In place of calculations or measurements, all entries below give a machine-learned model's estimate of what the named method would yield. Some random noise has been added.

Note on the Ag(111)/ZrO2-ended BaZrO3(001) (cubic perovskite type) stack with 1.0e15 atoms/cm² of P between the layers (remark: this method failed a lab check: a work of adhesion's change between two substrates): relaxed separation work with estimated r2SCAN+rVV10 is about 0.5 J m⁻².
Based on estimated r2SCAN, the relaxed work of separation for RuAl(110) deposited over B at a coverage of 0.59 ML on NiGe(011) (MnP type) (remark: not checked against measurements) is estimated at 2.36 J m⁻².
Property: relaxed interfacial work of separation; system: a layer of Au(111) on a substrate of TiSi2(010) (C49 structure) with P at 0.89 monolayer coverage sandwiched between them (remark: this method has passed no lab check, and failed one on pairs that react); estimated r2SCAN+rVV10 value: about 0.5 J m⁻².
With estimated r2SCAN+rVV10, the work of separation (relaxed separated slabs minus the joined interface, per unit area, with the impurity on its preferred side) for an interface holding 3.1 P atoms per square nanometre between Ag(001) and Ti-ended Ti5Si3(0001) (Mn5Si3 type) (remark: this method has passed no lab check, and failed one on pairs that react) is 1.76 J m⁻².
The table lists the estimated r2SCAN relaxed separation work (lower of the values for leaving the impurity on the film or on the substrate) for a film of Na(110) on N-ended TaN(0001) (tungsten carbide structure) with 10.1 atoms of B per square nanometre at the interface (remark: not checked against measurements) as 1.4 J m⁻².
The estimated r2SCAN+rVV10 separation energy per unit area (after relaxation, impurity kept on the side that minimizes the energy) for SiO2(001) (α-cristobalite structure) coated with TiN(001), with 1.0e15 atoms/cm² of O at the boundary (remark: this method failed a lab check: a work of adhesion's change between two substrates) is about 2.2 J m⁻².
